Estimated by a model fitted to DFT

formula & functional & remark & work of separation [J m-2] \\
\hline
hexagonal MoTe$_2$(0001) on top of ilmenite-type CaSnO$_3$(0001) & estimated r²SCAN+rVV10 & - & 0.3 \\
Pa-3 RuTe2(100) on P4/nmm LaOCl(001) & estimated r²SCAN+rVV10 & - & 0.2 \\
Fd-3m HfMo2(110) on P42/mnm RuO2(101) & estimated r²SCAN+rVV10 & - & 5 \\
ZrW$_2$(100) on top of GeS(001) & estimated r²SCAN+rVV10 & this method failed a lab check: work of separation & 3.2 \\
Mo$_2$GaC(0001) on top of Sr$_2$ZnN$_2$(110) & estimated r²SCAN+rVV10 & this method failed a lab check: work of separation & 3 \\
Sr(10-11) on top of CaCd$_2$As$_2$(10-11) & estimated r²SCAN+rVV10 & this method failed a lab check: work of separation & 1.4 \\
LaRh$_2$(111) on top of Pr$_2$O$_2$S(0001) & estimated r²SCAN+rVV10 & this method failed a lab check: work of separation & 1.3 \\
Co$_2$FeAl(111) on top of PdTe(10-11) & estimated r²SCAN+rVV10 & - & 2.8 \\
C2/m Pt3Si(11-1) on P63/mmc Mg(0001) & estimated r²SCAN+rVV10 & - & 3.1 \\
V$_3$B$_2$(100) on top of PrOBr(001) & estimated r²SCAN+rVV10 & this method failed a lab check: work of separation & 0.9 \\
Pnma IrGe(001) on P6/mmm ThNi2(0001) & estimated r²SCAN+rVV10 & - & 3.8 \\
Ti$_2$AlC(0001) on top of K$_3$Bi(10-10) & estimated r²SCAN+rVV10 & this method failed a lab check: work of separation & 1 \\
NdCd(111) on top of RuGa$_2$(001) & estimated r²SCAN+rVV10 & this method failed a lab check: work of separation & 2.6 \\
P4/mmm K2PtCl4(111) on P-3m1 Nd2O2Se(01-11) & estimated r²SCAN+rVV10 & - & 0.7 \\
Hf$_5$Ge$_3$(0001) on top of SrMg$_2$As$_2$(0001) & estimated r²SCAN+rVV10 & this method failed a lab check: work of separation & 2.2 \\
P63/mmc Zr(10-10) on P63/mmc AuSn(10-11) & estimated r²SCAN+rVV10 & - & 3 \\
LaPd$_3$(111) on top of LaB$_6$(111) & estimated r²SCAN+rVV10 & - & 2.8 \\
Cu$_3$NbS$_4$(110) on top of Ga$_2$Se$_3$(010) & estimated r²SCAN+rVV10 & - & 0.8 \\
Cr(110) bonded to rhombohedral trifluoride-type AlF$_3$(10−10) & estimated r²SCAN+rVV10 & this method failed a lab check: a work of adhesion's change between two substrates & 0.9 \\
TiTc(100) on top of InBi(001) & estimated r²SCAN+rVV10 & - & 2.5 \\
P63/mmc Os(0001) on Pm-3n Nb3Sn(111) & estimated r²SCAN+rVV10 & - & 4.8 \\
Pm-3m BaSnO3(110) on Fd-3m Lu2Ti2O7(110) & estimated r²SCAN+rVV10 & - & 1.5 \\
P6/mmm NbAu2(10-11) on I4/mcm Ir3Si(001) & estimated r²SCAN+rVV10 & - & 4.4 \\
HfW$_2$(100) on top of Y$_2$C(0001) & estimated r²SCAN+rVV10 & - & 2.8 \\
PaN(100) on top of SrMg$_2$Sb$_2$(0001) & estimated r²SCAN+rVV10 & this method failed a lab check: work of separation & 1.1 \\
HfS$_2$(0001) on top of Sc$_2$O$_2$S(0001) & estimated r²SCAN+rVV10 & - & 0.4 \\
Fm-3m YH2(110) on Immm Sr2PdO3(001) & estimated r²SCAN+rVV10 & this method failed a lab check: work of separation & 1.8 \\
Ta$_2$Se(001) on top of Pt$_3$Te$_4$(0001) & estimated r²SCAN+rVV10 & - & 0.5 \\
TlSe(100) on top of rhombohedral InSe(0001) & estimated r²SCAN+rVV10 & - & 0.3 \\
Pd$_7$Se$_4$(100) on top of Nb$_3$Au(100) & estimated r²SCAN+rVV10 & - & 4.1 \\
Zr(0001) on WO3(−101) (monoclinic tungsten trioxide structure) & estimated r²SCAN+rVV10 & this method failed a lab check: a work of adhesion's change between two substrates & 2.6 \\
TmTl(111) on top of BaAl$_2$O$_4$(0001) & estimated r²SCAN+rVV10 & this method failed a lab check: work of separation & 2.6 \\